Approximate values from a learned model for possibly hypothetical materials (not calculations):

ML-r2SCAN with HSE06 band edges run on IrPS in P213, Sn on S's site, in the growth that favours it most (remark: further charges may be stable) finished: energy of defect formation with the Fermi level at the gap centre = 3.24 eV
an ML model of the study of a defect (r2SCAN, against HSE06's band edges) run on triclinic VRhSe2O2 in P-1, no. 2, aluminum in an interstitial position (remark: further charges may be stable) finished: defect formation energy E_f (EF at midgap, most favorable chemical potentials) = 3.06 eV
ML-r2SCAN+rVV10 with HSE06 band edges run on orthorhombic MgZn3Te4 in Pmn21, no. 31, antisite tellurium on the magnesium sublattice, optimal growth conditions for forming the defect (remark: further charges may be stable) finished: energy of defect formation with the Fermi level at the gap centre = 1.62 eV
ML-r2SCAN with HSE06 band edges run on triclinic MgZnGe2P4 in P-1, no. 2, magnesium vacancy, optimal growth conditions for forming the defect (remark: further charges may be stable) finished: energy of defect formation with the Fermi level at the gap centre = 1.97 eV